# Learned estimates of DFT results for possibly hypothetical materials (not calculations)

With ML-r2SCAN meta-GGA, we obtain for amorphous Si74Al26 oxynitride with 37% N (remark: a learned potential made the glass) a predicted gap with tail states of 3.71 eV.

With ML-r2SCAN+rVV10, we obtain for the (001) surface of AsTeSe4 in C2/m a surface formation energy of 0.19 J/m2.